Compound & Symmetry & System & Theory & Surface energy [J/m²] \\
\hline
Zr5Ge6Te2Pb5 & R3m & (01-12) surface & ML-r2SCAN+rVV10 & 0.91 \\
Rh₂Cd₂B & Cmcm & (010) facet & ML-r2SCAN meta-GGA & 0.83 \\
Sr₂Cd₂P₃ & C2/m & (001) facet & ML-r2SCAN meta-GGA & 0.68 \\
ZnSb₈ & P2₁2₁2 & (001) facet & ML-r2SCAN meta-GGA & 0.22 \\
ZnMnSi₂N₄ & I4̄ & (123) facet & ML-r2SCAN+rVV10 & 2.63 \\
Nd2ScGe2 & P4/mbm & (221) surface & ML-r2SCAN meta-GGA & 1.24 \\
Ba5N3H & P63/mcm & (10-10) surface & ML-r2SCAN meta-GGA & 0.39 \\
YPtSn & Pnma & (010) facet & ML-r2SCAN meta-GGA & 1.37 \\
TaMg₂ & Cmmm & (511) facet & ML-r2SCAN meta-GGA & 1.15 \\
KPrS₂ & R3̄m & (101̄1) facet & ML-r2SCAN+rVV10 & 0.71 \\
ScTh2Mn3C6 & Amm2 & (100) surface & ML-r2SCAN meta-GGA & 1.83 \\
IrHg₂ & P3̄m1 & (011̄2) facet & ML-r2SCAN+rVV10 & 0.70 \\
MgNbV & P3m1 & (011̄2) facet & ML-DFT (PBEsol) & 1.75 \\
Zn₆SbIO₁₂ & R3̄ & (101̄7) facet & ML-r2SCAN+rVV10 & 1.20 \\
Na₂Ca(O₂)₂ & Immm & (011) facet & ML-r2SCAN+rVV10 & 0.61 \\
CsAg₃S₁₀ & P2₁/c & (110) facet & ML-r2SCAN meta-GGA & 0.19 \\
Li₂LuInTe₄ & P2/m & (001) facet & ML-r2SCAN+rVV10 & 0.39 \\
Na3PdIn3O8 & R-3m & (01-12) surface & ML-r2SCAN meta-GGA & 0.96 \\
Ta₂NiSe₆ & P6₃/mcm & (101̄0) facet & ML-r2SCAN meta-GGA & 0.09 \\
Y₂O₂(HfO₃) & Cmcm & (310) facet & ML-r2SCAN meta-GGA & 1.11 \\
LaPtPb & Pnma & (010) surface & ML-r2SCAN+rVV10 & 1.13 \\
Cu3Ge2 & Cmcm & (111) surface & ML-r2SCAN meta-GGA & 0.91 \\
HoFe₃B₅Os₃Ru₂ & P3m1 & (112̄0) facet & ML-r2SCAN meta-GGA & 2.56 \\
SrZrRe₃Os & P6̄m2 & (101̄3) facet & ML-r2SCAN meta-GGA & 2.07 \\